Output of a DFT surrogate for materials that may not exist (not simulated directly):

Calculations on CaRhGe2 [Cmcm] with ML-r²SCAN yield an rms band velocity at the Fermi level of 6.37 ×10⁵ m/s.

With ML-r²SCAN, we obtain for monoclinic Zr2Sc3YN6 [C2/m, #12] an rms band velocity at the Fermi level of 8.2 ×10⁵ m/s.

With ML-r²SCAN, we obtain for Pd2Au5 [C2/m] an rms band velocity at the Fermi level of 9.6 ×10⁵ m/s.

With ML-r²SCAN, we obtain for tetragonal Rh2Ir3Ga15Mg20 [I4_1/amd, #141] an rms band velocity at the Fermi level of 4.30 ×10⁵ m/s.

Calculations on hexagonal InPdY [P-62m, #189] with ML-r²SCAN yield an rms band velocity at the Fermi level of 3.77 ×10⁵ m/s.

Calculations on trigonal ordered LuPt2Ga0.5Al0.5 [P-3m1, #164] with ML-r²SCAN yield an rms band velocity at the Fermi level of 5.66 ×10⁵ m/s.

Calculations on tetragonal Pd4Zn [I4/mmm, #139] with ML-r²SCAN yield an rms band velocity at the Fermi level of 4.11 ×10⁵ m/s.

Calculations on monoclinic In2La3Si4 [C2/m, #12] with ML-r²SCAN yield an rms band velocity at the Fermi level of 4.84 ×10⁵ m/s.

With ML-r²SCAN, we obtain for cubic ZrLaSb4 [F-43m, #216] an rms band velocity at the Fermi level of 5.73 ×10⁵ m/s.

Calculations on monoclinic GaCu2Zr2 [C2/m, #12] with ML-r²SCAN yield an rms band velocity at the Fermi level of 2.80 ×10⁵ m/s.

Calculations on Fe2Ni4PtW3Au2 [I-4m2] with ML-r²SCAN yield an rms band velocity at the Fermi level of 3.20 ×10⁵ m/s.

With ML-r²SCAN, we obtain for CaPd4Ir8 [I4/mmm] an rms band velocity at the Fermi level of 3.19 ×10⁵ m/s.

Calculations on orthorhombic In2PtMg [Cmcm, #63] with ML-r²SCAN yield an rms band velocity at the Fermi level of 8.8 ×10⁵ m/s.

With ML-r²SCAN, we obtain for Ga2V2C3 [C2/m] an rms band velocity at the Fermi level of 3.27 ×10⁵ m/s.

With ML-r²SCAN, we obtain for orthorhombic Pd3Y4Ge [Pmm2, #25] an rms band velocity at the Fermi level of 3.72 ×10⁵ m/s.

Calculations on orthorhombic Ni11Fe39Gd [Amm2, #38] with ML-r²SCAN yield an rms band velocity at the Fermi level of 3.38 ×10⁵ m/s.

Calculations on orthorhombic Mg2Th5N7 [Cmmm, #65] with ML-r²SCAN yield an rms band velocity at the Fermi level of 5.03 ×10⁵ m/s.

With ML-r²SCAN, we obtain for orthorhombic Ir5MoMg6 [Cmmm, #65] an rms band velocity at the Fermi level of 6.17 ×10⁵ m/s.

With ML-r²SCAN+rVV10, we obtain for tetragonal Ag4PtLa5 [I4/mmm, #139] an rms band velocity at the Fermi level of 4.64 ×10⁵ m/s.

With ML-r²SCAN+rVV10, we obtain for rhombohedral Zr2AsTe2 [R-3m, #166] an rms band velocity at the Fermi level of 6.11 ×10⁵ m/s.

Calculations on tetragonal CuIrLa2Ge [P4/nmm, #129] with ML-r²SCAN yield an rms band velocity at the Fermi level of 3.47 ×10⁵ m/s.

With ML-r²SCAN, we obtain for BaV [Amm2] an rms band velocity at the Fermi level of 2.23 ×10⁵ m/s.

With ML-r²SCAN, we obtain for cubic AlIr2Ti3O [Fd-3m, #227] an rms band velocity at the Fermi level of 1.86 ×10⁵ m/s.

Calculations on tetragonal ordered VPdAgIn0.5Al0.5 [P-4m2, #115] with ML-r²SCAN yield an rms band velocity at the Fermi level of 3.29 ×10⁵ m/s.

Calculations on Mg2La2Pt3 [R-3m] with ML-r²SCAN yield an rms band velocity at the Fermi level of 4.97 ×10⁵ m/s.

With ML-r²SCAN, we obtain for NbMn6Al6Si8 [C2] an rms band velocity at the Fermi level of 1.96 ×10⁵ m/s.

Calculations on tetragonal AuPd2Ag4TiBa [I4/mmm, #139] with ML-r²SCAN yield an rms band velocity at the Fermi level of 4.14 ×10⁵ m/s.

Calculations on monoclinic Cu3CaP2 [C2/m, #12] with ML-r²SCAN yield an rms band velocity at the Fermi level of 4.77 ×10⁵ m/s.

Calculations on SrLa5Te8 [I-4] with ML-r²SCAN+rVV10 yield an rms band velocity at the Fermi level of 2.08 ×10⁵ m/s.

Calculations on hexagonal ordered ErMg0.5Zn0.5Sn [P6_3mc, #186] with ML-r²SCAN yield an rms band velocity at the Fermi level of 5.11 ×10⁵ m/s.

Calculations on rhombohedral Al3Pd4Sc [R3m, #160] with ML-r²SCAN yield an rms band velocity at the Fermi level of 6.53 ×10⁵ m/s.

With ML-r²SCAN, we obtain for tetragonal Rh3Nb2Ti2Sc9Mg2 [P4/mmm, #123] an rms band velocity at the Fermi level of 2.29 ×10⁵ m/s.